Sr3MgSi2O8 (tristrontium magnesium disilicate) [P-3] by ML-r²SCAN => high-frequency dielectric constant 3.04
interface of LaAl0.75Y0.25O3 with PbTiO3, strained to SrHf0.25Ti0.75O3 (001) by an ML model of a dielectric-dependent hybrid + spin-orbit coupling (remark: this method failed a lab check) => barrier height for holes going from LaAl0.75Y0.25O3 to PbTiO3 -1.17 eV